These calculated values have been blurred a little, so none is exact.

The approximate HSE prediction for the transition level above valence band (-1/-2) of Al vacancy in zinc-blende AlAs (F-43m) (remark: v_Al can rearrange into a lower defect) is about 1.11 eV.
As for a pair made of a F substitutional on O and a N substitutional on O in bixbyite scandium oxide, the transition level above valence band (0/-1) with approximate PBE0 comes out at about 6.3 eV.
The transition level above valence band (+1/0) obtained with approximate r²SCAN for a pair made of a Ca substitutional on Al and a Li substitutional on Al in wurtzite aluminum nitride (remark: the host may rearrange around Ca_Al–Li_Al(+1)) is 0.09 eV.
The approximate r²SCAN functional places the transition level above valence band (+1/-1) for a vacant Ga site in beta-gallium oxide (C2/m, No. 12) (remark: v_Ga(+1) can rearrange into a lower defect; the host may rearrange around v_Ga(+1); v_Ga can rearrange into a lower defect) at about 0.4 eV.
For the transition level above valence band (0/-1) of a pair made of a substitutional Au atom and vanadium at an interstitial site in diamond cubic silicon, approximate HSE yields 1.0 eV.
Estimated transition level above valence band (0/-1) for a pair made of a Ca substitutional on Zr and a Ga substitutional on Zr in monoclinic zirconia (P2₁/c, No. 14) (remark: the host may rearrange around Ca_Zr–Ga_Zr(0); the host may rearrange around Ca_Zr–Ga_Zr(-1)) (approximate HSE): 0.9 eV.
In this work, the transition level above valence band (+2/+1) for a Ca substitutional on Al in α-alumina at the approximate HSE level is about -0.1 eV.
The approximate HSE data give the transition level above valence band (+1/-1) for a pair made of a S substitutional on O and H at an interstitial site in alpha-quartz silica as 4.91 eV.
Result for a pair made of a C substitutional on O and a Hf substitutional on Al in α-alumina, approximate r²SCAN level, transition level above valence band (0/-1): 4.0 eV.
Note that the approximate HSE transition level above valence band (-1/-2) for a pair made of a Mg substitutional on Si and a Ti substitutional on Si in β-silicon nitride is about 1.69 eV.
For the transition level above valence band (0/-2) for a pair made of a B substitutional on Si and a Si-on-N antisite defect in β-silicon nitride (remark: B_Si–Si_N(0) can rearrange into a lower defect; B_Si–Si_N(-2) can rearrange into a lower defect; B_Si–Si_N can rearrange into a lower defect), the approximate PBE0 value is about 4.2 eV.
The table lists the approximate PBE0 transition level above valence band (+2/0) for a pair made of a F substitutional on O and H at an interstitial site in zircon (ZrSiO₄) as about 4.2 eV.
Turning to a pair made of a Hf substitutional on Ge and a Hf substitutional on Ge in α-quartz germanium dioxide, the approximate HSE transition level above valence band (+1/0) amounts to 0.53 eV.
